Approximate values from a learned model for real and hypothetical materials (not calculations)

With ML-r²SCAN+U+rVV10, we obtain for Li3UF6 in C2/m an electron band mass of 0.70 m_0.

Calculations on K8As2Se in C2/m with ML-r²SCAN+rVV10 yield an electron band mass of 0.212 m_0.

With ML-r2SCAN meta-GGA, we obtain for Cs24Pr8BiSb15O48 in P3m1 an electron band mass of 1.88 m_0.

Calculations on K2Bi7SbI4O13 in Amm2 with ML-r2SCAN meta-GGA yield an electron band mass of 0.42 m_0.